Estimated by a model fitted to DFT

surrogate r2SCAN meta-GGA gives Bi_i migration in bixbyite scandium sesquioxide (space group #206) (net charge +5) a migration barrier of 2.44 eV. ML-estimated HSE06 hybrid DFT predicts that F on O's site next to La on Hf's site in HfO2 (space group Pca21) has an Eb (positive means attraction) for neutral defects of 5.33 eV. surrogate HSE06 hybrid DFT gives a complex of Ga incorporated on the Ti sublattice and In incorporated on the Ti sublattice in rutile titanium(IV) oxide (remark: shallow levels aren't counted) a (0/+) CTL above the VBM of 0.26 eV. ML-HSE06 hybrid DFT gives a complex of P incorporated on the Ga sublattice and a N vacancy in wurtzite gallium mononitride an Eb (positive means attraction) for neutral defects of 1.98 eV. surrogate HSE06 hybrid DFT gives a complex of Te incorporated on the O sublattice and a Zr vacancy in monoclinic zirconium(IV) oxide (space group #14) an Eb (positive means attraction) for neutral defects of 5.85 eV. surrogate HSE06 hybrid DFT predicts that a complex of Al incorporated on the Hf sublattice and Sc incorporated on the Hf sublattice in zircon-type hafnium(IV) silicate (remark: shallow levels aren't counted) has an acceptor ionization energy (−/0) of 1.06 eV. surrogate HSE06 hybrid DFT gives La on B's site next to a vacancy of B in h-BN (space group P63/mmc) an Eb (positive means attraction) for (La_B-V_B) (q = -2) formed from La_B (q = 0) + V_B (q = -2) of 3.07 eV. surrogate HSE06 hybrid DFT predicts that a complex of Ag incorporated on the Zn sublattice and Mo incorporated on the Zn sublattice in cubic zinc telluride (remark: shallow levels aren't counted) has an acceptor ionization energy (−/0) of 0.93 eV.